Estimates, from a fitted model

For each compound: ML-estimated volume per atom [Å³ per atom]; ML-estimated Debye temperature Θ_D [kelvin]; ML-estimated bulk modulus B [gigapascals]
LiTe2 = 27, 195, 26.6
Bi2KNdO6Rb2 = 20, 225, 42.0
Fm-3m Cs2KCrBr6 = 35, 134, 15.4
Li2CrH10C2Cl2O3 = 10.4, 361, 22.1
DyNiO3 = 10.6, 454, 185
TlCd0.9Ca0.1F3 = 16.9, 217, 52
TaMn2CrO6 = 10.9, 498, 183
Mn3N18Pr11 = 14.5, 368, 140
Ba2Lu2Nd4O11 (C2/c, No. 15) = 15.7, 367, 129
P-3m1 Cs2RbTbV2O8 = 18.8, 271, 44.7
Na2S4W = 24, 192, 19.3
Ba2LuO6W = 14.4, 396, 152
Br6K2Ta = 32, 117, 12.8
rubidium calcium bromide = 35, 161, 17.7
As5H9NO2PbSe = 14.7, 203, 17.6
Cs3LiSe12Ta2 = 31, 138, 16.7
CoCuHf = 14.4, 310, 153
CrSbTi = 17.3, 333, 104
Ga2Pt3Sc2 = 16.6, 277, 160
H3C2SFO = 11.1, 255, 11.1
F15Hf2MnRb5 = 16.6, 268, 44.3
SbSe7IF6 = 24, 151, 15.8
Gd3MoO12Rb9 = 21, 236, 48.0
H12HgO4P2S4Si4 = 15.0, 239, 13.4
H6IO6PV = 11.6, 300, 26.2
S12WY6 = 22, 314, 74
Ge2P (Fd-3m, No. 227) = 21, 352, 57
FeNdO6S = 12.5, 425, 96
AlKTe2 = 32, 172, 20.0
Sc2Ni3 = 14.6, 364, 126
Cl4Pd = 24, 166, 15.7
CuDy2O8PtSr2 = 13.2, 372, 133